Surrogate-model predictions

{"compound": "hexagonal LaZn₅(10-10) on tetragonal WSi₂(101)", "method": "ML-predicted r2SCAN+rVV10", "work of separation [J/m²]": 3.14}
{"compound": "cubic ScAl₃(100) on orthorhombic OsP₂(101)", "method": "ML-predicted r2SCAN+rVV10", "remark": "this method failed a lab check: work of separation", "work of separation [J/m²]": 3.33}
{"compound": "rhombohedral Y₂C(0001) on pyrite-type PtAs₂(100)", "method": "ML-predicted r2SCAN+rVV10", "remark": "this method failed a lab check: work of separation", "work of separation [J/m²]": 3.08}
{"compound": "hexagonal ScTe(10-13) on body-centered cubic Mo(110)", "method": "ML-predicted r2SCAN+rVV10", "work of separation [J/m²]": 2.65}